# Neural-network predictions for materials that may not exist

P-3m1 BaMg2Bi2(10-11) on P63/mmc BN(0001); ML-r²SCAN+rVV10 with HSE06 band edges; valence band offset ΔEv (positive if lower in the substrate) 3.77 eV
InAs(110)/CuInO2(11-20); ML-r²SCAN+rVV10 with HSE06 band edges; valence band offset ΔEv (positive if lower in the substrate) 0.67 eV
Sr3P2O8(01-15)/cubic LaAlO3(110); ML-r²SCAN+rVV10 with HSE06 band edges; valence band offset ΔEv (positive if lower in the substrate) -0.88 eV
ZnWO4(010)/NaH(100); ML-r²SCAN+rVV10 with HSE06 band edges; valence band offset ΔEv (positive if lower in the substrate) -1.88 eV